formula & functional & remark & formation energy E$_f$ [eV atom⁻¹] \\
\hline
melt-quenched amorphous Sn$_{23}$Se$_{77}$ (at.%) & ML-r2SCAN+rVV10 & a learned potential made the glass & -0.2 \\
melt-quenched amorphous (SnO$_2$)$_{0.63}$(GeO$_2$)$_{0.27}$(WO$_3$)$_{0.1}$ & ML-r2SCAN+rVV10 & a learned potential made the glass & -1.7 \\
melt-quenched amorphous SiO$_2$–TiO$_2$ (89 mol% SiO$_2$, 11 mol% TiO$_2$) & ML-r2SCAN+rVV10 & a learned potential made the glass & -3.0 \\
melt-quenched amorphous Y$_{0.42}$Si$_{0.32}$Ca$_{0.26}$O$_{0.66}$N$_{0.58}$ & ML-r2SCAN+rVV10 & a learned potential made the glass & -2.5 \\
melt-quenched amorphous (MgO)$_{0.67}$(ZrO$_2$)$_{0.33}$ & ML-r2SCAN+rVV10 & a learned potential made the glass & -3.2 \\
a-Fe$_{72}$Co$_{16}$B$_{12}$ (at.%) & ML-r²SCAN & a learned potential made the glass & 0.1 \\
amorphous Li42Al29Zn29 oxide & ML-r2SCAN+rVV10 & a learned potential made the glass & -2.4 \\
melt-quenched amorphous (Al$_2$O$_3$)$_{0.504}$(SrO)$_{0.301}$(SiO$_2$)$_{0.195}$ & ML-r2SCAN+rVV10 & a learned potential made the glass & -3.2 \\
amorphous Al70Hf21Nb9 oxide & ML-r2SCAN+rVV10 & a learned potential made the glass & -3.3 \\
amorphous H46Fe19Si22B13 at 2.217 g/cm³ & ML-r2SCAN+rVV10 & a learned potential made the glass & 0.1 \\
amorphous Nb90N10 at 2.488 g/cm³ & ML-r2SCAN+rVV10 & a learned potential made the glass & 0.0 \\
melt-quenched amorphous Fe$_{47}$Nb$_{12}$B$_{41}$ (at.%) & ML-r²SCAN & a learned potential made the glass & -0.1 \\
melt-quenched amorphous Ge$_{47}$Se$_{49}$S$_4$ (at.%) & ML-r2SCAN+rVV10 & a learned potential made the glass & -0.1 \\
amorphous Y42Mo30Si28 oxide & ML-r2SCAN+rVV10 & a learned potential made the glass & -3.1 \\
a-In$_{52}$Zr$_{40}$As$_8$ (at.%) & ML-r2SCAN+rVV10 & a learned potential made the glass & -0.3 \\
amorphous Sb16Ag52Ge32 & ML-r2SCAN+rVV10 & a learned potential made the glass & 0.2 \\
amorphous Si85Sr15 oxynitride with 33% N & ML-r2SCAN+rVV10 & a learned potential made the glass & -2.3 \\
melt-quenched amorphous Si$_{0.61}$B$_{0.17}$Ta$_{0.12}$Ca$_{0.1}$O$_{0.96}$N$_{0.61}$ & ML-r2SCAN+rVV10 & a learned potential made the glass & -2.2 \\
melt-quenched amorphous (TeO$_2$)$_{0.667}$(Nb$_2$O$_5$)$_{0.3}$(Ta$_2$O$_5$)$_{0.033}$ & ML-r2SCAN+rVV10 & a learned potential made the glass & -2.0 \\
melt-quenched amorphous C$_{52}$B$_{28}$Si$_{11}$N$_9$ (ρ = 3.048 g/cm³) & ML-r2SCAN+rVV10 & a learned potential made the glass & 0.2 \\
amorphous Sb32S38Se30 & ML-r2SCAN+rVV10 & a learned potential made the glass & -0.1 \\
amorphous Ag55Ge45 oxide & ML-r2SCAN+rVV10 & a learned potential made the glass & -1.2 \\
melt-quenched amorphous TiO$_2$–WO$_3$ (86 mol% TiO$_2$, 14 mol% WO$_3$) & ML-r2SCAN+rVV10 & a learned potential made the glass & -3.1 \\
amorphous La48Al42Ti10 oxide & ML-r2SCAN+rVV10 & a learned potential made the glass & -3.5 \\
melt-quenched amorphous HfO$_2$–Al$_2$O$_3$–ZrO$_2$ (88 mol% HfO$_2$, 8.7 mol% Al$_2$O$_3$, 3.3 mol% ZrO$_2$) & ML-r2SCAN+rVV10 & a learned potential made the glass & -3.7 \\
melt-quenched amorphous TeO$_2$–Al$_2$O$_3$ (88.3 mol% TeO$_2$, 11.7 mol% Al$_2$O$_3$) & ML-r2SCAN+rVV10 & a learned potential made the glass & -1.5 \\
melt-quenched amorphous C$_{58}$B$_{22}$Si$_{20}$ (ρ = 2.234 g/cm³) & ML-r2SCAN+rVV10 & a learned potential made the glass & 0.4 \\
amorphous Fe52Ni36B12 & ML-r²SCAN & a learned potential made the glass & 0.0 \\
amorphous Se80Zr16Al4 oxide & ML-r2SCAN+rVV10 & a learned potential made the glass & -1.5 \\
melt-quenched amorphous HfO$_2$–GeO$_2$ (70 mol% HfO$_2$, 30 mol% GeO$_2$) & ML-r2SCAN+rVV10 & a learned potential made the glass & -3.1 \\
melt-quenched amorphous Hf$_{0.62}$Sc$_{0.26}$Al$_{0.12}$O$_{0.72}$N$_{0.72}$ & ML-r2SCAN+rVV10 & a learned potential made the glass & -2.7 \\
melt-quenched amorphous Y$_{21}$Si$_{65}$Se$_{14}$ (at.%) & ML-r2SCAN+rVV10 & a learned potential made the glass & -0.4 \\